Machine-learning estimates:

We ran ML-r2SCAN with hybrid band edges on a-Si0.8Ho0.2O1.9/GaN (remark: a learned potential made the glass; this method failed a lab check; 4f levels left out) and found that its conduction band offset (CBO, Si0.8Ho0.2O1.9 relative to GaN) is 3.54 eV.

We ran ML-r2SCAN with hybrid band edges on a-Al0.5Ti0.5O1.5N0.17/Si (remark: a learned potential made the glass; this method failed a lab check) and found that its conduction band offset (CBO, Al0.5Ti0.5O1.5N0.17 relative to Si) is 0.31 eV.

When a-Si0.8Ta0.2O2.1/ML WSe2 is calculated with ML-r2SCAN with hybrid band edges (remark: a learned potential made the glass; this method failed a lab check), the conduction band offset (CBO, Si0.8Ta0.2O2.1 relative to WSe2) is 1.34 eV.

We ran ML-r2SCAN with hybrid band edges on a-Tm0.8Al0.2O1.5/4H-SiC (remark: a learned potential made the glass; this method failed a lab check; 4f levels left out) and found that its conduction band offset (CBO, Tm0.8Al0.2O1.5 relative to 4H-SiC) is 0.34 eV.

We ran ML-r2SCAN with hybrid band edges on amorphous Be0.9Si0.1O1.1 on Ge (remark: a learned potential made the glass; this method failed a lab check) and found that its conduction band offset (CBO, Be0.9Si0.1O1.1 relative to Ge) is 4.08 eV.

When a-Dy0.5P0.5O1.22N0.52/4H-SiC is calculated with ML-r2SCAN with hybrid band edges (remark: a learned potential made the glass; this method failed a lab check; 4f levels left out), the conduction band offset (CBO, Dy0.5P0.5O1.22N0.52 relative to 4H-SiC) is 1.97 eV.

When amorphous Y0.7Al0.3O1.09N0.27 on Ge is calculated with ML-r2SCAN with hybrid band edges (remark: a learned potential made the glass; this method failed a lab check), the conduction band offset (CBO, Y0.7Al0.3O1.09N0.27 relative to Ge) is 2.21 eV.

We ran ML-r2SCAN with hybrid band edges on a-La0.8Nb0.2O1.7/Ge7Sn (remark: a learned potential made the glass; this method failed a lab check) and found that its conduction band offset (CBO, La0.8Nb0.2O1.7 relative to Ge7Sn) is 3.02 eV.